Estimates for ideal, clean interfaces

cubic CuI(110) covered by RbGeI3(110) was studied in ML-estimated r²SCAN+rVV10, where its work of separation equals 0.24 J/m².
Co2MnGa(110) covered by Pt3Si(11-1) was studied in ML-estimated r²SCAN+rVV10, where its work of separation equals 3.81 J/m².